{"compound": "Mg4Ni3Pd", "space_group": "R3m", "system": "(11-20) surface", "method": "ML-RPBE", "CO adsorption energy using the revised PBE functional of Hammer, Hansen and Nørskov [eV]": -1.70}
{"compound": "LiY₂Mg₂AlB₁₂ (102)", "space_group": "Pmc2₁", "method": "ML-RPBE", "DFT (RPBE) adsorption energy for O* [eV]": -2.11}
{"compound": "Zr₂GeO₂ (001)", "space_group": "I4/mmm", "method": "ML-RPBE", "DFT (RPBE) adsorption energy for H* [eV]": -0.07}
{"compound": "SrCa₂GeN (110)", "space_group": "P4/mmm", "method": "ML-DFT (r2SCAN)", "r²SCAN adsorption energy of F [eV]": -2.66}
{"compound": "Mg₃Al₉Zn₅Cu₇ (112̄0)", "space_group": "R3̄m", "method": "ML-RPBE", "DFT (RPBE) adsorption energy for O* [eV]": -1.47}
{"compound": "Y₂VO₅ (010)", "space_group": "P2₁2₁2₁", "method": "ML-DFT (r2SCAN)", "DFT-r2SCAN H₂O adsorption energy [eV]": -1.27}
{"compound": "CaSiP₂ (010)", "space_group": "Fdd2", "method": "an ML model of the study of adsorption in HSE06 (starting from r2SCAN's structures)", "Ead of H using HSE06 [eV]": -0.09}
{"compound": "Sc5CAs2", "space_group": "Pbam", "system": "(211) surface", "method": "ML-DFT (r2SCAN)", "DFT-r2SCAN OOH adsorption energy [eV]": 0.85}
{"compound": "Ni₄Zn₃Ge (110)", "space_group": "Im3̄m", "method": "ML-RPBE", "CO adsorption energy using the revised PBE functional of Hammer, Hansen and Nørskov [eV]": -1.17}
{"compound": "MgTiZn2", "space_group": "P4/mmm", "system": "(103) surface", "method": "ML-RPBE", "CO adsorption energy using the revised PBE functional of Hammer, Hansen and Nørskov [eV]": -1.73}
{"compound": "Co₂OsAl₃ (112̄0)", "space_group": "P3̄m1", "method": "ML-RPBE", "DFT (RPBE) adsorption energy for N* [eV]": -0.61}
{"compound": "ThCo₂Si₂ (001)", "space_group": "I4/mmm", "method": "ML-DFT (r2SCAN)", "DFT-r2SCAN CH₃ adsorption energy [eV]": 0.15}
{"compound": "Zr₄GaPdN (010)", "space_group": "Imm2", "method": "ML-DFT (r2SCAN)", "r²SCAN adsorption energy of O [eV]": -2.96}
{"compound": "FeNb5O14", "space_group": "P1", "system": "(11-2) surface", "method": "an ML model of the study of adsorption in HSE06+D4 (starting from r2SCAN's structures)", "energy change on hydrogen adsorption using the HSE06 hybrid functional with Grimme's D4 dispersion [eV]": -0.81}
{"compound": "ErIrSn (303̄1)", "space_group": "P6̄2m", "method": "ML-RPBE", "DFT (RPBE) adsorption energy for H* [eV]": -0.53}
{"compound": "Ru₅In₇ (0001)", "space_group": "P3m1", "method": "ML-RPBE", "OH adsorption energy using the revised PBE functional of Hammer, Hansen and Nørskov [eV]": 0.05}
{"compound": "Y₄ON₃ (221)", "space_group": "Pm3̄m", "method": "ML-RPBE", "DFT (RPBE) adsorption energy for H* [eV]": -0.55}
{"compound": "Pd₅Sc₄P (001)", "space_group": "P4/mmm", "method": "an ML model of the study of adsorption in HSE06 (starting from r2SCAN's structures)", "energy of adsorption of H₂O from the Heyd–Scuseria–Ernzerhof (HSE06) functional [eV]": -0.44}
{"compound": "PdZrC2", "space_group": "R-3m", "system": "(10-14) surface", "method": "an ML model of the study of adsorption in HSE06 (starting from r2SCAN's structures)", "Ead of S using HSE06 [eV]": -1.47}
{"compound": "MgIr2S2", "space_group": "Cmcm", "system": "(001) surface", "method": "an ML model of the study of adsorption in HSE06 (starting from r2SCAN's structures)", "energy of adsorption of OH from the Heyd–Scuseria–Ernzerhof (HSE06) functional [eV]": -0.13}
{"compound": "YAg₂Al₅ (100)", "space_group": "Immm", "method": "ML-DFT (r2SCAN)", "DFT-r2SCAN H₂O adsorption energy [eV]": -0.77}
{"compound": "Ge₅TeSe₄ (010)", "space_group": "Cm", "method": "an ML model of the study of adsorption in HSE06 (starting from r2SCAN's structures)", "Ead of Cl using HSE06 [eV]": -0.03}
{"compound": "BiThNSe2", "space_group": "P4/nmm", "system": "(101) surface", "method": "an ML model of the study of adsorption in HSE06 (starting from r2SCAN's structures)", "Ead of H using HSE06 [eV]": 0.12}
{"compound": "In₂SrI₈ (311̄)", "space_group": "C2/m", "method": "ML-RPBE", "DFT (RPBE) adsorption energy for H* [eV]": 1.01}
{"compound": "WGa₂Al (112)", "space_group": "I4̄m2", "method": "an ML model of the study of adsorption in HSE06 (starting from r2SCAN+rVV10's structures)", "Ead of S using HSE06 [eV]": -1.96}
{"compound": "SrCa₃SnSi (0001)", "space_group": "R3̄m", "method": "ML-RPBE", "CO adsorption energy using the revised PBE functional of Hammer, Hansen and Nørskov [eV]": -0.58}
{"compound": "CoGa(ScO₃)₂ (101̄4)", "space_group": "R3̄", "method": "ML-RPBE", "DFT (RPBE) adsorption energy for H* [eV]": -1.36}
{"compound": "KAlZnIn₆S₁₀ (010)", "space_group": "Cc", "method": "an ML model of the study of adsorption in HSE06 (starting from r2SCAN's structures)", "energy of adsorption of CO from the Heyd–Scuseria–Ernzerhof (HSE06) functional [eV]": -0.32}
{"compound": "RbP₅ (010)", "space_group": "Pmc2₁", "method": "an ML model of the study of adsorption in HSE06+D4 (starting from r2SCAN's structures)", "energy change on hydrogen adsorption using the HSE06 hybrid functional with Grimme's D4 dispersion [eV]": 0.82}
{"compound": "CoGeTe (010)", "space_group": "Pbca", "method": "ML-RPBE", "DFT (RPBE) adsorption energy for C* [eV]": 3.70}
{"compound": "Ni₂CoGe (102)", "space_group": "P4/mmm", "method": "ML-BEEF-vdW, on RPBE's structures", "BEEF-vdW adsorption energy of OH [eV]": -0.29}
{"compound": "NdRh₂Sn (331)", "space_group": "Fm3̄m", "method": "ML-RPBE", "DFT (RPBE) adsorption energy for H* [eV]": -0.47}